- BaCa2As2 (space group P-3m1), (0001) surface, from the bulk band edges: ML-r2SCAN+rVV10 IP 3.2 eV
- Nb2As4O11 (space group Pnma): ML-HSE high-frequency dielectric constant ε∞ 4.2
- Al26Zr11.7O62.3 glass: ML-r2SCAN with HSE06's shift (remark: a learned potential made the glass; this method failed a lab check) predicted optical band gap (Tauc) 5.5 eV
- Si28.3Ba3.4Zr2.8O65.5 glass: ML-r2SCAN with HSE06's shift (remark: a learned potential made the glass; this method failed a lab check) predicted optical band gap (Tauc) 6.0 eV
- VPd2/germanium(100) interface: ML-r2SCAN with HSE06 band edges (remark: this method failed a lab check) electron barrier height 0.6 eV
- LiMgVF6 (space group P42nm): ML-PBEsol+U high-frequency dielectric constant ε∞ 2.3
- Si18.3Ti15O66.7 glass: ML-r2SCAN+rVV10 (remark: a learned potential made the glass) modulus of elasticity in tension 69 GPa
- MgZnSn2As4 (space group I-4), vanadium dopant on a Sn site, optimal growth conditions for forming the defect: ML-r2SCAN+rVV10 with HSE06 band edges (remark: further charges may be stable) formation energy (EF = Eg/2) 1.6 eV
- arsenic-antimony-tellurium glass (26 at.% As, 31 at.% Sb and 43 at.% Te): ML-HSE (remark: a learned potential made the glass) predicted Eg excluding tail states 1.2 eV
- CuCaV2O7 (space group C2/c): ML-r2SCAN+U E_f -2.4 eV/atom
- praseodymium hexaboride (111) [Pm-3m] contact on magnesium titanate (0001) [R-3]: ML-r2SCAN+rVV10 with HSE06 band edges (remark: this method failed a lab check; 4f levels left out) electron barrier height 1.1 eV
- silver aluminium sulfide (space group I-42d), O dopant on a S site, optimal growth conditions for forming the defect: ML-r2SCAN with HSE06 band edges (remark: further charges may be stable) formation energy (EF = Eg/2) 1.3 eV